Values estimated by a neural network for known or invented materials (not calculations)

With ML-r²SCAN with HSE06 band edges, we obtain for Lu on GaN(000-1) (remark: this method failed a lab check) a Schottky barrier Φ$_{n}$ of 0.29 eV.
Calculations on a chlorine-on-oxygen substitution (Cl$_{\mathrm{O}}$) in Sr$_{2}$Sc$_{2}$O$_{5}$ (Pmmm, No. 47) with ML-r²SCAN with HSE06 band edges (remark: further charges may be stable) yield a charge-state transition level (0/−1) referenced to the VBM of 4.13 eV.
Calculations on a Ti$_{2}$AlN (0001) [P6$_{3}$/mmc] contact to Ga$_{2}$O$_{3}$ (100) [C2/m], coincidence cell 2 with ML-r²SCAN+rVV10 with HSE06 band edges (remark: this method failed a lab check) yield a Schottky barrier Φ$_{n}$ of -0.06 eV.
Calculations on a sulfur monovacancy (V$_{\mathrm{S}}$) in SiMnAl$_{2}$S$_{4}$ (Pmn2$_{1}$, No. 31) (at the defect's most favorable μ limit) with ML-r²SCAN with HSE06 band edges (remark: further charges may be stable) yield a formation energy with the Fermi level at midgap of 2.09 eV.
Calculations on Rh$_{2}$PtSn (R$\bar{3}$m, No. 166) with ML-r2SCAN yield an estimated electronic band gap of 0.00 eV.
With ML-r²SCAN+U, we obtain for a neutral strontium monovacancy (V$_{\mathrm{Sr}}$) in SrCo$_{2}$(PO$_{4}$)$_{2}$ (P$\bar{1}$, No. 2) (μ_Sr at the Sr-rich limit) a formation energy of 10.40 eV.
Calculations on the junction between GaAs and In$_{x}$Al$_{1-x}$P (x = 0.6875), coherently strained to (110)-oriented GaAs with ML-HSE06 + SOC (remark: this method failed a lab check) yield a conduction-band offset (In$_{0.6875}$Al$_{0.3125}$P minus GaAs) of 0.21 eV.
Calculations on a silicon-on-magnesium antisite (Si$_{\mathrm{Mg}}$) in Mg$_{2}$SiO$_{4}$ (I$\bar{4}$2d, No. 122) with ML-HSE06 (remark: further charges may be stable) yield a charge-state transition level (+1/0) referenced to the VBM of 5.07 eV.
Calculations on a Hf$_{2}$Si (211) [I4/mcm] contact to B$_{6}$O (0001) [R$\bar{3}$m] with ML-r²SCAN+rVV10 with HSE06 band edges (remark: this method failed a lab check) yield a Schottky barrier Φ$_{n}$ of 0.15 eV.
With ML-r2SCAN, we obtain for amorphous SiO2/HfO2 with an oxide layer of 75% Sn and 25% Ta (remark: a learned potential made the glass; this method failed a lab check; the HfO2 is largely crystalline) a threshold voltage shift of -0.092 V.
Calculations on Ba$_{6}$Cd$_{2}$As (Fm$\bar{3}$m, No. 225) with ML-r2SCAN yield an estimated electronic band gap of 0.00 eV.
Calculations on Zn3W on amorphous HfSiO4 with ML-r2SCAN (remark: a learned potential made the glass; this method failed a lab check) yield an eWF of 4.09 eV.
Calculations on Y$_{2}$Mn$_{2}$RhSi$_{2}$O$_{9}$(PO$_{4}$) (P$\bar{1}$, No. 2) with ML-r²SCAN+U yield an effective mass of a hole (m*$_{h}$) of 8.3 m_e.
With ML-r²SCAN with HSE06 band edges, we obtain for a Ti$_{3}$Sb contact on SiGe (110) (remark: this method failed a lab check) a Schottky barrier Φ$_{n}$ of 0.54 eV.
Calculations on CaSc$_{2}$Ge (P4/mmm, No. 123) with ML-r2SCAN yield a plasma energy of 2.63 eV.
Calculations on a Pd (001)/CaO (001) stack with ML-r²SCAN+rVV10 with HSE06 band edges yield a Schottky barrier Φ$_{n}$ of 3.09 eV.